Surrogate-model predictions

crystal	functional	remark	work of separation [J/m²]
PtIn2(110) (Fm-3m)/Nd2O2Te(103) (I4/mmm) stack	surrogate r2SCAN+rVV10	this method failed a lab check: work of separation	0.82
ZrTe2(0001) (P-3m1)/Tl2PtCl6(111) (Fm-3m) stack	surrogate r2SCAN+rVV10	this method failed a lab check: work of separation	0.28
P2/c LuTaO4(010) on I41/a CaZnF4(112)	surrogate r2SCAN+rVV10	-	1.28
Nb(110) (Im-3m)/BiCuS2(001) (Pnma) stack	surrogate r2SCAN+rVV10	this method failed a lab check: work of separation	3.13
R-3m RbTbSe2(11-20) on P4/nmm LaOF(001)	surrogate r2SCAN+rVV10	-	0.98
K(100) (Im-3m)/TbZn(100) (Pm-3m) stack	surrogate r2SCAN+rVV10	-	0.77
Pm-3m SrTiO3(110) on P-4m2 AlInP2(112) [zincblende (110)]	surrogate r2SCAN+rVV10	-	1.47
Ag(100) (Fm-3m)/InSe(0001) (P63/mmc) stack	surrogate r2SCAN+rVV10	this method failed a lab check: work of separation	0.61
Mg(0001) (P63/mmc)/CoPt(001) (P4/mmm) stack	surrogate r2SCAN+rVV10	-	3.42
Y2BiO2(001) (I4/mmm)/SrHg(100) (Pm-3m) stack	surrogate r2SCAN+rVV10	-	2.47
Ni3P(110) (I-4)/TiRu(110) (Pm-3m) stack	surrogate r2SCAN+rVV10	-	3.96
CaTi2O4(001) (Cmcm)/YVO4(110) (I41/amd) stack	surrogate r2SCAN+rVV10	this method failed a lab check: work of separation	1.33
Sr(111) on BaO(001) (rock salt structure)	surrogate r2SCAN+rVV10	this method failed a lab check: a work of adhesion's change between two substrates	0.66
TeO2(100) (P41212)/RbDyO2(10-14) (R-3m) stack	surrogate r2SCAN+rVV10	-	0.99
Al(111) on Sr-ended SrMoO3(001) (cubic perovskite structure)	surrogate r2SCAN+rVV10	this method has passed no lab check, and failed one on pairs that react	1.03
YZn(100) (Pm-3m)/K(100) (Im-3m) stack	surrogate r2SCAN+rVV10	-	0.88
KPrO2(10-14) (R-3m)/SrAl4O7(110) (C2/c) stack	surrogate r2SCAN+rVV10	-	1.52
PbBi2S4(001) (Pnma)/Cu2S(101) (P43212) stack	surrogate r2SCAN+rVV10	-	0.84
Li2S(111) (Fm-3m)/YPO4(100) (I41/amd) stack	surrogate r2SCAN+rVV10	-	0.55
R-3m AgScO2(01-12) on R-3m AgInO2(01-12)	surrogate r2SCAN+rVV10	-	1.9
Cmcm Nb2B3(010) on P63/mmc La(0001)	surrogate r2SCAN+rVV10	-	2.96
Sc5Si3(0001) (P63/mcm)/MgB2(0001) (P6/mmm) stack	surrogate r2SCAN+rVV10	-	4.34
C(0001) (P63/mmc)/B13C2(0001) (R-3m) stack	surrogate r2SCAN+rVV10	-	0.76
Pd(110) (Fm-3m)/SrNiF6(11-20) (R-3m) stack	surrogate r2SCAN+rVV10	this method failed a lab check: work of separation	1.53
TiSi(001) (Pnma)/SrMg2N2(0001) (P-3m1) stack	surrogate r2SCAN+rVV10	this method failed a lab check: work of separation	2.46
Ti2AlC(0001) (P63/mmc)/RbSmS2(0001) (R-3m) stack	surrogate r2SCAN+rVV10	this method failed a lab check: work of separation	0.36
Mo2N(100) (I41/amd)/NdS(100) (Fm-3m) stack	surrogate r2SCAN+rVV10	-	2
Ag2ZnSiS4(010) (Pc)/ZrO2(111) (P21/c) stack	surrogate r2SCAN+rVV10	-	0.78
PdCoO2(01-12) (R-3m)/GeTe(110) (Fm-3m) stack	surrogate r2SCAN+rVV10	this method failed a lab check: work of separation	1.14
TiH2(101) (I4/mmm)/TaB2(10-11) (P6/mmm) stack	surrogate r2SCAN+rVV10	-	2.37
P-62m TaN(10-10) on Cmcm NiB(110)	surrogate r2SCAN+rVV10	-	4.19
LaPd3(110) (Pm-3m)/Nb3Al2C(110) (P4132) stack	surrogate r2SCAN+rVV10	-	4.3